* C12OBr10 in P-1, neutral C vacancy, C-rich: ML-r2SCAN formation energy 0.17 eV
* MgNiSe2 in P21/c, neutral Se vacancy, Se-rich: ML-r2SCAN formation energy 2.65 eV
* BaCo2S4 in P21/m, neutral S vacancy, S-rich: ML-r2SCAN formation energy 1.95 eV
* monoclinic barium ruthenium trioxide in C2/c, neutral Ru vacancy (V_Ru), Ru-rich chemical potentials: ML-r2SCAN formation energy 0.86 eV
* trigonal CrInO6Te in P-31c, neutral O vacancy (V_O), O-rich chemical potentials: ML-HSE06 formation energy 3.36 eV
* orthorhombic scandium monogermanide in Cmcm, neutral Sc vacancy (V_Sc), Sc-rich chemical potentials: ML-r2SCAN formation energy 2.93 eV
* tetragonal terbium cobalt arsenide TbCo2As2 in I4/mmm, neutral Tb vacancy (V_Tb), Tb-rich chemical potentials: ML-r2SCAN formation energy 3.49 eV
* Zr6Co2SiC5 in P-3c1, neutral Co vacancy, Co-rich: ML-r2SCAN formation energy 1.07 eV
* monoclinic Na2PTe3 in C2/m, neutral Te vacancy (V_Te), Te-rich chemical potentials: ML-r2SCAN formation energy 0.43 eV
* monoclinic gadolinium yttrium oxide GdY3O6 in C2, neutral O vacancy (V_O), O-rich chemical potentials: ML-r2SCAN formation energy 6.96 eV
* hexagonal pentatungsten trisilicide in P63/mcm, neutral W vacancy (V_W), W-rich chemical potentials: ML-r2SCAN formation energy 0.10 eV
* cubic ordered Ti0.75Zr0.25N in Pm-3m, neutral N vacancy (V_N), N-rich chemical potentials: ML-r2SCAN formation energy 2.95 eV
* tetragonal STe5Zn6 in P-421m, neutral Zn vacancy (V_Zn), Zn-rich chemical potentials: ML-r²SCAN+rVV10 formation energy 2.49 eV
* K2FePu3O12 in C2/m, neutral K vacancy, K-rich: ML-r2SCAN formation energy 4.92 eV
* monoclinic potassium lead sulfide K2PbS2 in P21/c, neutral K vacancy (V_K), K-rich chemical potentials: ML-r²SCAN+rVV10 formation energy 3.14 eV
* orthorhombic sodium bis(oxalate)borate in Cmcm, neutral C vacancy (V_C), C-rich chemical potentials: ML-r2SCAN formation energy 2.93 eV